Compound, Space group, Method, Remark, Estimated hydrostatic deformation potential of the lowest direct gap (dE/d ln V) [eV]
C₂H₁₂GaN₂O₁₁B₃, Cc, ML-r2SCAN+rVV10, -, -3.9
V₂NiSr₂O₈, R3̄m, ML-r2SCAN meta-GGA, -, 0.8
GaAlSb2, I-42d, ML-r2SCAN+rVV10, -, -3.6
C₁₈H₁₄N₂O, C2/c, ML-r2SCAN meta-GGA, -, 0.9
Re₂Cs₂S₅, R3̄c, ML-r2SCAN+rVV10, -, 0.9
Sc₃HGeS₇, P6₃, ML-r2SCAN meta-GGA, -, 0.6
OsAsS, P2₁/c, ML-r2SCAN meta-GGA, -, -2.0
ScCuCaSeS₂, Cmcm, ML-r2SCAN meta-GGA, -, -0.8
Mn₃MgGe₂Te₆, Cm, ML-r2SCAN+rVV10, -, 1.7
Rh₂CrZn₄Al₆ZrO₂₀, P1̄, ML-r2SCAN+U, -, -0.7
Ti₆TbLa₂S₉O₆, R3̄m, ML-r2SCAN+U, 4f levels left out, 0.5
CuTiO3, P1, ML-r2SCAN+U, -, 2.8
CuNaAsO₄, P2₁/c, ML-r2SCAN meta-GGA, -, 0.6
FeTiCa₆PO₁₁, I4̄m2, ML-r2SCAN+U, -, 0.5
Co₄CdMgRa₃F₁₈, P1̄, ML-r2SCAN+U, -, -1.1
Cu₃K₂CsAs₂, P2/c, ML-r2SCAN+rVV10, -, 1.0
RbBS₄, P2/m, ML-r2SCAN meta-GGA, -, 0.4
Be₂PO₄F, Cc, ML-r2SCAN meta-GGA, -, -6.7
In₄CdSb₄Se, R3m, ML-r2SCAN+rVV10, -, -3.9
Sr₂ScO₇Cl, Cmc2₁, ML-r2SCAN meta-GGA, -, -1.1
C₈H₁₆CdMnN₁₂S₈, I4̄, ML-r2SCAN+rVV10, -, 0.8
AlCaSiH, P3m1, ML-r2SCAN meta-GGA, -, 0.1
AgLi₂P, F4̄3m, ML-r2SCAN meta-GGA, -, -4.5
RuWS₄, Cmm2, ML-r2SCAN+rVV10, -, 0.6
Mg₃SeO₆, R3, ML-r2SCAN+U, -, -7.1
Sr3BiRhO6, R-3c, ML-r2SCAN meta-GGA, -, -1.3
CuBe2(PO4)2, P-1, ML-r2SCAN meta-GGA, -, -0.7
Ga₂InY₂Ra₂F₁₉, P1, ML-r2SCAN meta-GGA, -, -3.1
GdAl16O44, P1, ML-r2SCAN+U, -, -1.1
C₁₂H₁₀N₂O₅Pb, Cc, ML-r2SCAN+rVV10, -, 1.6
Co2(PO4)F, C2/c, ML-r2SCAN+U, -, 0.8